a-Sc₄₈In₈Ge₂₄Si₂₀ (at.%) was studied in ML-r2SCAN with HSE06's shift (remark: a learned potential made the glass; this method failed a lab check), where its predicted optical band gap (Tauc) equals 2.37 eV.

Within ML-DFT (r2SCAN), the (10-11) facet of SrMgBe₄As₄ [P-3m1] is found to have a VBM depth below vacuum of 3.77 eV.

Within ML-r2SCAN and r2SCAN+rVV10, SnRhSeF₅ [P3m1] is found to have an electronic dielectric constant of 3.59.

Within ML-r2SCAN with HSE06 band edges, Pd on Se's site in CdSe [Fm-3m] (remark: further charges may be stable) is found to have a (+1/0) CTL above the VBM of 0.56 eV.

Within ML-DFT (r2SCAN), Hf₄C₃Bi₂ [R-3m] is found to have an orientation-averaged linear expansion coefficient α(300 K) of 8.9 10⁻⁶/K.

Within an ML model of a dielectric-dependent hybrid with spin–orbit coupling, the junction between LaₓBi₁₋ₓScO₃ (x = 0.5) and CaSnO₃, strained to KTaO₃ (001) (remark: this method failed a lab check) is found to have a valence-band edge of La₀.₅Bi₀.₅ScO₃ above that of CaSnO₃ of 1.64 eV.

Within ML-r2SCAN+rVV10, Lu₆Ga₁₁TaO₂₈ [C2] is found to have an E_f of -2.81 eV atom⁻¹.

Within ML-DFT (r2SCAN), Cs₂HgCdF₆ [Fm-3m] is found to have a predicted bandgap of 2.44 eV.